formula, theory, remark, interface separation energy [J m-2]
SiO2(100) (P41212)/Ca3PN(110) (Pm-3m) interface, ML-r2SCAN+rVV10, this method failed a lab check, 2.82
WO3(001) (P4/nmm)/LaZn5(10-10) (P6/mmm) interface, ML-r2SCAN+rVV10, this method failed a lab check, 2.38
"CaMg2As2(0001) (P-3m1)/Ho2O2Se(0001) (P-3m1) interface, lattice match 2", ML-r2SCAN+rVV10, this method failed a lab check, 0.86
LiF(100) (Fm-3m)/FeP2(001) (Pnnm) interface, ML-r2SCAN+rVV10, this method failed a lab check, 0.38
PbF2(110) (Fm-3m)/GaAs(111)B (F-43m) interface, ML-r2SCAN+rVV10, this method failed a lab check, 0.69
Ru5Si3(010) (Pbam)/Ir3Si4(100) (Pnma) interface, ML-r2SCAN+rVV10, this method failed a lab check, 4.11
CuNbO3(110) (C2/m)/In2O3(110) (Ia-3) interface, ML-r2SCAN+rVV10, this method failed a lab check, 1.59
SrSi6N8(100) (Imm2)/CdSnP2(110) (I-42d) interface, ML-r2SCAN+rVV10, this method failed a lab check, 1.50
"Ag(111) (Fm-3m)/As2O5(110) (P212121) interface, lattice match 4", ML-r2SCAN+rVV10, this method failed a lab check, 1.14
Pt2Si(100) (I4/mmm)/SrHfO3(010) (Pnma) interface, ML-r2SCAN+rVV10, this method failed a lab check, 1.37
Al(110) (Fm-3m)/AgTcO4(001) (I41/a) interface, ML-r2SCAN+rVV10, this method failed a lab check, 2.90
BiScO3(010) (Cc)/HfGeTe4(010) (Cmc21) interface, ML-r2SCAN+rVV10, this method failed a lab check, 0.32
"Mg(0001) (P63/mmc)/RbDyS2(0001) (R-3m) interface, lattice match 2", ML-r2SCAN+rVV10, this method failed a lab check, 0.16
I4/mcm Ni2B(101) on P42/mnm MgSb2O6(100), ML-r2SCAN+rVV10, this method failed a lab check, 2.02
LaYO3(110) (Pnma)/VFeSb(110) (F-43m) interface, ML-r2SCAN+rVV10, this method failed a lab check, 1.86
ScPO4(110) (I41/amd)/Ba3V2O8(01-12) (R-3m) interface, ML-r2SCAN+rVV10, this method failed a lab check, 1.06